Learned estimates of DFT results.

Crystal  Space group  Method  Bare plasma frequency ωpl [eV]
Ca7Zr3Ti2Nb6N20  No. 31  ML-DFT-r2SCAN  2.42
Ru4Ti3Mn  No. 123  ML-DFT-r2SCAN  3.87
SrCrGePd6Au6  No. 25  ML-DFT-r2SCAN  3.46
Mg3PtSn  No. 12  ML-DFT-r2SCAN  5.07
Y2AgAu4Al3  No. 115  ML-DFT-r2SCAN  5.02
LaTeS  No. 129  ML-r²SCAN+rVV10  5.29
Ti5Ag  Cmmm  ML-DFT-r2SCAN  2.13
Nb4MoIn  R-3m  ML-DFT-r2SCAN  3.91
VMg6  No. 63  ML-DFT-r2SCAN  3.36
Sr4Ga5Cu5Au10  No. 47  ML-DFT-r2SCAN  4.56
SnTe2O  No. 63  ML-r²SCAN+rVV10  3.94
SrHfTa2N4  No. 63  ML-DFT-r2SCAN  2.37